formula	symmetry	case	method	remark	result
Sc2Cd3Mg3	Pmmm, no. 47	-	ML-r2SCAN meta-GGA	-	phonon-limited resistivity at 300 K 14.1 μΩ cm
amorphous 29Ta2O5-42.6GeO2-28.4ZrO2 (mol%)	-	-	ML-r²SCAN with HSE06's shift	a learned potential made the glass; this method failed a lab check	estimated Tauc gap 4.98 eV
film of crystalline Nb3InN4 on hafnium oxide	-	-	ML-r2SCAN meta-GGA	a learned potential made the glass	unrelaxed work of separation 1.51 J/m²
Sn2As2Te5	P-3m1	-	ML-r²SCAN+rVV10	-	mean electron effective mass 0.194 m_e
iridium ditelluride/6H-SiC(000-1) Schottky junction	-	-	ML-r2SCAN meta-GGA	-	interface energy 1.03 J/m²
MgV4O11	P6_322, no. 182	interstitial H	an ML model of the study of a defect (r²SCAN, against HSE06's band edges, with one trapped carrier's self-interaction removed)	further charges may be stable	defect's formation energy in mid-gap, under the growth that favours it -0.50 eV
Mg2BN2Br(01-12)	R-3m, no. 166	-	ML-r2SCAN meta-GGA	-	ionization energy 5.46 eV
Na4Li8Sn3P(110)	Pm-3m, no. 221	-	ML-r2SCAN meta-GGA	-	work function 2.79 eV